Machine-learning estimates, not calculations

According to ML-predicted r2SCAN+rVV10, P63/mmc LaSeF(10-10) on I4/mmm Rb2HgO2(001) has a W_sep of 0.38 J/m^2.